Surrogate-model predictions

compound	theory	remark	work of separation W_sep [J/m²]
orthorhombic InPO4(011) covered by oP10-CrB4(101)	surrogate r2SCAN+rVV10	this method failed a lab check: work of separation	1.6
Fm-3m VN(100) on Ccce AuSn4(110)	surrogate r2SCAN+rVV10	-	0.9
trigonal CaSb2O6(10-12) covered by tetragonal VNi3(001)	surrogate r2SCAN+rVV10	this method failed a lab check: work of separation	3.2
orthorhombic ZnCl2(010) covered by PbFCl-type LaSF(101)	surrogate r2SCAN+rVV10	-	0.7
hexagonal MoTe2(0001) covered by CsCl-type TiTc(100)	surrogate r2SCAN+rVV10	this method failed a lab check: work of separation	1.6
Pmmn TaNi3(100) on P-3m1 Ag2BaS2(0001)	surrogate r2SCAN+rVV10	this method failed a lab check: work of separation	1.6
MAX-phase V2GaC(0001) covered by cubic FeRh(110)	surrogate r2SCAN+rVV10	-	4.8
hexagonal Pt2Si3(0001) covered by hexagonal Sr(0001)	surrogate r2SCAN+rVV10	-	2.2
P6222 NbSi2(0001) on Pm-3m BaMoO3(110)	surrogate r2SCAN+rVV10	-	1.7
tetragonal CuGaSe2(103) covered by tetragonal Zr2Si(101)	surrogate r2SCAN+rVV10	this method failed a lab check: work of separation	2.5
tetragonal Nb5Te4(110) covered by B2 TmTl(110)	surrogate r2SCAN+rVV10	-	1.3
TiN(001) coating on calcite-structured CaCO3(10−14)	surrogate r2SCAN+rVV10	this method failed a lab check: a work of adhesion's change between two substrates	0.8